Estimates for ideal, clean interfaces

Within ML-r2SCAN+rVV10, cubic TmMg (100)/cubic palladium diarsenide (100) is found to have a work of interfacial separation of 3.17 J/m2.
titanium nitride (001)/B-ended aluminium diboride-type hafnium diboride (0001) was studied in ML-r2SCAN+rVV10 (remark: this method has passed no lab check, and failed one on pairs that react), where its work of separation (WoS) equals 2.48 J/m2.
Fd-3m LaRh2(100) on P-3m1 Ta2C(0001) was studied in ML-r2SCAN+rVV10, where its work of interfacial separation equals 4.33 J/m2.
hexagonal NbAu2 (10-10)/trigonal selenium (10-10) was studied in ML-r2SCAN+rVV10 (remark: this method failed a lab check: work of separation), where its work of interfacial separation equals 3.08 J/m2.
Within ML-r2SCAN+rVV10, rhombohedral LaCuO3 (01-12)/hexagonal nickel nitride (0001) is found to have a work of interfacial separation of 3.82 J/m2.
hexagonal ytterbium disilicide (11-21)/cubic LuMg (100) was studied in ML-r2SCAN+rVV10, where its work of interfacial separation equals 3.1 J/m2.
Within ML-r2SCAN+rVV10, tin (100)/orthorhombic perovskite-type lanthanum scandate (010) (remark: this method failed a lab check: a work of adhesion's change between two substrates) is found to have a work of separation (WoS) of 1.12 J/m2.
F-43m CuI(111)A on R-3m RbSmS2(0001) was studied in ML-r2SCAN+rVV10, where its work of interfacial separation equals 0.27 J/m2.
monoclinic niobium triselenide (001)/cubic titanium nitride (100) was studied in ML-r2SCAN+rVV10, where its work of interfacial separation equals 0.96 J/m2.
Fm-3m Al(111) on R-3 CaSnO3(0001) was studied in ML-r2SCAN+rVV10 (remark: this method failed a lab check: work of separation), where its work of interfacial separation equals 0.64 J/m2.
Within ML-r2SCAN+rVV10, cubic aluminum (111)/monoclinic hafnium triselenide (001) (remark: this method failed a lab check: work of separation) is found to have a work of interfacial separation of 0.73 J/m2.
Within ML-r2SCAN+rVV10, cubic platinum (110)/cubic silver hexafluoroantimonate (110) (remark: this method failed a lab check: work of separation) is found to have a work of interfacial separation of 0.96 J/m2.